| compound | space group | system | functional | remark | result |
|---|---|---|---|---|---|
| orthorhombic Hf₄Ti₁₁Si₅Se₉ | Cmmm, No. 65 | - | ML-r2SCAN | - | heat of formation -1.14 eV atom⁻¹ |
| a-Si₂₁P₁₃S₃₈Se₂₈ | - | - | ML-r²SCAN+D3 | a learned potential made the glass | estimated energy gap excluding band tails 2.41 eV |
| tetragonal NaLi₃SiO₄ | I4₁/a, No. 88 | zinc replacing lithium (ZnLi) | ML-r²SCAN with HSE06 band edges | further charges may be stable | (0/−1) defect level above the top of the valence band 5.76 eV |
| a-Ge₃₈Ga₁₉S₂₉Te₁₄ | - | - | ML-r²SCAN+D3 | a learned potential made the glass | formation energy per atom -0.21 eV atom⁻¹ |
| Sr4MnBO3N | P4/nmm | - | ML-LDA | - | shear modulus 61 GPa |
| orthorhombic NaCu₂NbS₄ | Ama2, No. 40 | - | ML-r2SCAN | - | conduction-band effective mass 2.29 m_0 |
| Mn3Al6Pt6WO24 | R32 | - | ML-r2SCAN | - | estimated bandgap 0.78 eV |
| Sc9Al15FeNi28 | Cmmm | - | ML-r2SCAN | - | plasma frequency 2.96 eV |
| amorphous SiO2/HfO2 with an oxide layer of 75% W and 25% Ca | - | - | ML-r2SCAN | a learned potential made the glass; this method failed a lab check; the HfO2 is largely crystalline | ΔVt -0.373 V |
| In(001)/single-layer PbI₂ | - | - | ML-r²SCAN+rVV10 | - | Wad (unrelaxed) 0.24 J m⁻² |
| orthorhombic Cs₂Zn₃GeAs₄ | C222, No. 21 | - | ML-r2SCAN | - | incompressibility 30.9 GPa |
| rhombohedral ordered MgTe₀.₈S₀.₂ | R3m, No. 160 | tellurium vacancy (VTe), growth conditions giving the lowest defect formation energy | ML-r²SCAN with HSE06 band edges | further charges may be stable | energy of defect formation with the Fermi level at the gap centre 1.36 eV |